Neural-network predictions for real and hypothetical materials:

Calculations on HfO12P4 in P2_1, #4 with ML-HSE06 hybrid DFT yield a predicted band gap of 7.3 eV.
Calculations on CeHf2ScOs4 in P2/m with ML-r2SCAN meta-GGA yield a bulk elastic modulus of 200 GPa.
With ML-r²SCAN+rVV10, we obtain for amorphous Ta56Ca44 oxynitride with 18% N (remark: a learned potential made the glass) an E_form of -2.9 eV/atom.
With ML-DFT (PBEsol), we obtain for V2Hf2S3 in C2/m a bulk elastic modulus of 142 GPa.
Calculations on Bi3GaTe6 in P31m, #157 with ML-r²SCAN+rVV10 yield a shear modulus of 14 GPa.
With ML-r2SCAN meta-GGA, we obtain for Cl4Hf3N4Re4W in R3m, #160 a bulk elastic modulus of 55 GPa.
With ML-HSE06 hybrid DFT, we obtain for CGa3N3Si in Pm, #6 an E_f of -0.5 eV/atom.
Calculations on a vacancy on the S sublattice in AsGeS in Pnna, #52 with ML-HSE06 hybrid DFT (remark: further charges may be stable) yield a trap level E_t − E_v (+/0) of 0.5 eV.
Calculations on O12S10Ti3V2 in P-1, #2 with ML-r²SCAN+U (remark: without LO-TO splitting) yield a highest phonon wavenumber at q = 0 (without LO–TO splitting) of 938 1/cm.
With ML-HSE06 hybrid DFT, we obtain for Ta13Al9.3Si7.7Sc3.3O66.7 glass (remark: a learned potential made the glass) a predicted electronic gap counting tail states of 5.0 eV.
With ML-HSE06 with spin–orbit coupling, we obtain for ZnTe/GaAs grown on InAs(001) (remark: this method failed a lab check) a CBM of the second layer relative to the first layer of -1.3 eV.
Calculations on O6RuTa2 in P4_2/mnm, #136 with ML-r2SCAN meta-GGA yield a bulk elastic modulus of 252 GPa.